Surrogate-model predictions

silicon, Ag_Si substitutional defect adjacent to interstitial Cr
functional: ML-predicted HSE06
binding energy (positive if they attract) (Ag_Si(-2) + Cr_i(+1) → Ag_Si–Cr_i(-1)): 1.64 eV

monoclinic HfO2, Cu_i interstitial beside Na replacing a Hf atom
functional: estimated HSE06
complex binding energy for total charge -1: 2.31 eV

fluorite CaF2, Ti at a site normally held by Ca immediately neighbouring the Cl-on-F substitution
functional: ML-HSE06
pair binding energy (Cl_F(+1) + Ti_Ca(+2) → Cl_F–Ti_Ca(+3)): -0.23 eV

zinc-blende GaAs, interstitial Co next to interstitial Co
functional: surrogate HSE06
binding energy at E_F = the conduction band's bottom: -0.04 eV

C in Fd-3m, V_C-N_i complex
functional: ML-predicted HSE06
complex binding energy with E_F at mid-gap: 6.15 eV

zinc-blende BAs, nearest-neighbour pair of the Li-on-B substitution and one F atom in place of a host As atom
functional: ML-predicted HSE06
binding energy of the -1 complex: 3.14 eV

wurtzite GaN, Hf_Ga-Cu_i pair
functional: surrogate HSE06
binding energy (Fermi level at mid-gap): -0.22 eV

InGaZnO4 in P2/m, Ti_In-F_i pair, an ordered alloy
functional: surrogate HSE06
energy gain upon Ti_In(+1) + F_i(-1) → Ti_In–F_i(0): 0.53 eV

rock-salt MgO, complex of interstitial H and a N interstitial
functional: ML-estimated HSE06
pair binding energy at total charge -2: 0.07 eV

sphalerite ZnTe, extra, interstitial Be atom beside C in place of one Te atom
functional: ML-estimated HSE06
defect-pair binding energy for C_Te(-2) + Be_i(0) → C_Te–Be_i(-2): 0.71 eV

4H-CSi in P6_3mc, No. 186, interstitial K complexed with a vanadium-on-Si substitution
functional: ML-HSE06
binding energy (positive if they attract) (vanadium_Si(0) + K_i(+1) → vanadium_Si–K_i(+1)): 0.45 eV

zinc-blende InP, Zr-on-In substitution immediately neighbouring a single F atom replacing P
functional: ML-estimated HSE06
binding energy for E_F pinned at the valence band's top: -0.43 eV

beta-Ga2O3 in C2/m, Ti replacing a Ga atom beside C substituting for Ga
functional: estimated HSE06
binding energy when E_F lies at the host's own trapped hole's level: -0.12 eV

Si2N2O in Cmc21, V_Si defect with substitutional Mg on the Si site as its nearest neighbour
functional: ML-estimated HSE06
binding energy (positive if they attract) (Fermi level at mid-gap): -0.22 eV

cubic In2O3, substitutional Zr on the In site in the first coordination shell of the Mn_i defect
functional: estimated HSE06
binding energy for all-neutral constituents: 0.05 eV

bulk 2H-MoS2, Hf_Mo substitutional defect paired with Ti on the Mo sublattice at nearest-neighbour distance
functional: ML-HSE06
binding energy associated with Hf_Mo(-1) + Ti_Mo(0) → Hf_Mo–Ti_Mo(-1): 0.29 eV

bulk 2H-WS2, nearest-neighbour configuration of Nb substituting for W and a single Re atom replacing W
functional: surrogate HSE06
energy gain upon Nb_W(-1) + Re_W(+1) → Nb_W–Re_W(0): 0.43 eV

cuprite Cu2O, Fe_i-N_i pair
functional: ML-HSE06
charge-conserving binding energy for Fe_i(+1) + N_i(-1) → Fe_i–N_i(0): 1.37 eV

anatase TiO2, Na_Ti substitution paired with S replacing an O atom
functional: ML-estimated HSE06
binding energy (positive if they attract) (Na_Ti(-3) + S_O(0) → Na_Ti–S_O(-3)): 0.24 eV

wurtzite ZnO, As on Zn's site next to interstitial K
functional: surrogate HSE06
binding energy of the +2 complex: -0.37 eV

rhombohedral perovskite LaAlO3, N on the O sublattice with substitutional Fe on the La site as its nearest neighbour
functional: ML-estimated HSE06
charge-conserving binding energy for Fe_La(0) + N_O(0) → Fe_La–N_O(0): 0.69 eV

zinc-blende ZnS in F-43m, As on S's site next to interstitial vanadium (V, which isn't a vacancy)
functional: ML-predicted HSE06
complex binding energy for As$_\text{S}^{-}$ + vanadium$_\text{i}^{2+}$ ⇌ (As$_\text{S}$–vanadium$_\text{i}$)$^{+}$ (isolated defects minus complex): 1.39 eV

α-quartz SiO2 in P3221, As atom occupying a Si site next to Ca on the Si site
functional: surrogate HSE06
binding energy for all-neutral constituents: 3.96 eV

bulk hexagonal BN, P replacing a N atom next to Sr in place of one B atom
functional: ML-estimated HSE06
binding energy (positive if they attract) (P_N(0) + Sr_B(0) → P_N–Sr_B(0)): 1.77 eV

wurtzite AlN, first-neighbour pair formed by C at a site normally held by Al and the Li_i defect
functional: ML-estimated HSE06
binding energy (positive if they attract) (between neutral defects): 3.57 eV

hafnon, HfSiO4, Al_Si substitution paired with magnesium on the hafnium site
functional: surrogate HSE06
binding energy (positive if they attract) (Al_Si(-1) + Mg_Hf(-1) → Al_Si–Mg_Hf(-2)): 0.09 eV

zinc-blende GaSb, Sn occupying one Ga site directly beside Cd occupying one Ga site
functional: ML-estimated HSE06
binding energy with the Fermi level at the valence band's top: 0.2 eV

zinc-blende GaP, La atom occupying a Ga site beside C substituting for P
functional: ML-HSE06
binding energy with pair and constituents neutral: 0.43 eV

Hf0.5Zr0.5O2 in hafnia's polar orthorhombic form, with Hf and Zr in alternate (001) planes, Na occupying one Hf site immediately neighbouring Sc substituting for Hf
functional: surrogate HSE06
equilibrium binding energy at mid-gap: -0.41 eV

wurtzite BeO, C on O's site next to interstitial Co
functional: ML-HSE06
energy gain upon C_O(+1) + Co_i(+2) → C_O–Co_i(+3): 0.55 eV

bixbyite Sc2O3, substitutional S on the O sublattice beside a Ba atom occupying a Sc site
functional: ML-HSE06
association energy for Ba_Sc(-1) + S_O(0) → Ba_Sc–S_O(-1): 0.39 eV

α-Al2O3, Na-on-Al substitution in the first coordination shell of one H atom in an interstitial position
functional: estimated HSE06
reaction energy gain for Na_Al(0) + H_i(+1) → Na_Al–H_i(+1): 1 eV